Fm-3m TiN (100) grown on Pnma Ca2GeO4 (100) by ML-r2SCAN+rVV10 (remark: this method failed a lab check) → W_sep 0.80 J m-2